Predictions of a model fitted to DFT for known or invented materials (not first-principles results):

With ML-r2SCAN+rVV10 shifted to the HSE06 gap, we obtain for C24H30Dy2O18Zr6 [P-1] an α at 589 nm (direct transitions only) of 0.0 per μm.
With ML-r2SCAN meta-GGA, we obtain for CoTiZr [Pnma] a cell volume per atom of 16.5 Å³ per atom.